Neural-network predictions for real and hypothetical materials (not calculations)

amorphous Si64Sr28Ti8 oxide | an ML model of a learned potential | density 3.01 g/cm³
glassy SiAsTeSe (atomic ratio Si:As:Te:Se = 9:9:27:55) | an ML model of a learned potential | density 4.40 g/cm³
amorphous Ta53Al39Si8 oxide | an ML model of a learned potential | density 5.32 g/cm³
glassy Si–La–O–N (20.2 at.% Si, 18.7 at.% La, 46.4 at.% O and 14.7 at.% N) | an ML model of a learned potential | density 4.73 g/cm³
glassy GeSiSbTe (atomic ratio Ge:Si:Sb:Te = 8:33:4:55) | an ML model of a learned potential | density 4.37 g/cm³
glassy Ti–Si–O–N (23 at.% Ti, 11.9 at.% Si, 56 at.% O and 9.1 at.% N) | an ML model of a learned potential | density 3.58 g/cm³
glassy GaGeSb (atomic ratio Ga:Ge:Sb = 9:78:13) | an ML model of a learned potential | density 5.04 g/cm³
amorphous As63Al37 oxynitride with 9% N | an ML model of a learned potential | density 3.50 g/cm³
glassy GeAsTe (atomic ratio Ge:As:Te = 24:30:46) | an ML model of a learned potential | density 5.15 g/cm³
amorphous Si60Ta26Sc14 oxide | an ML model of a learned potential | density 3.69 g/cm³
amorphous Ge33As19Se42S6 | an ML model of a learned potential | density 4.33 g/cm³
glassy Si–Al–La–O (20.5 at.% Si, 12.9 at.% Al, 2.5 at.% La and 64.1 at.% O) | an ML model of a learned potential | density 2.69 g/cm³